The (0001) surface of GeSb2Te6 (R3) was studied in ML-r2SCAN+rVV10, where its γ_surf equals 0.17 J/m^2.

Sr2PbTi4SnO12 (No. 44) was studied in ML-hybrid DFT (HSE06), where its predicted band-gap energy equals 2.89 eV.

A N self-interstitial in Ge23MoN32 (No. 166) was studied in an ML model of the study of a defect (r2SCAN, against HSE06's band edges) (remark: further charges may be stable), where its E_form (mid-gap Fermi level, growth conditions favoring the defect) equals 4.61 eV.

Hf3In10GeTe9S4 (No. 87) was studied in ML-DFT (r2SCAN), where its ε∞ equals 14.2.

A (310)-oriented surface of α-TbB3O6 was studied in ML-BEEF-vdW, on RPBE's structures, where its BEEF-vdW oxygen adsorption energy E_ads equals 2.67 eV.

Within ML-r2SCAN with HSE06 band edges, the CaAu5–Ge(100) interface (remark: this method failed a lab check) is found to have a ΦBn of 0.42 eV.

Y6TlBTe3Se4 (C2/m) was studied in ML-r2SCAN+rVV10, where its bulk modulus equals 54 GPa.

Cs3TlO2 (Pmmn) was studied in ML-hybrid DFT (HSE06), where its ε∞ equals 3.98.

the HfTe2/1L-h-BN junction was studied in ML-r2SCAN+rVV10, where its unrelaxed work of separation W_sep equals 0.25 J/m^2.

TlAg2GaCl6 (No. 139) was studied in ML-DFT (r2SCAN), where its valence-band hole effective mass equals 1.66 m_e.

amorphous Ga23Se77 was studied in ML-r2SCAN+D3 (remark: a learned potential made the glass), where its formation energy per atom equals -0.26 eV per atom.

The (311) surface of KAuTe2 (P4/mbm) was studied in ML-DFT (r2SCAN), where its γ_surf equals 0.25 J/m^2.